Machine-learning estimates, not calculations

Formula & Functional & Remark & Separation work [J/m^2] \\
\hline
LiPb (10$\bar{1}$1)/Sr$_3$P$_2$O$_8$ (01$\bar{1}$2) interface & ML-predicted r²SCAN+rVV10 & this method failed a lab check: work of separation & 1.03 \\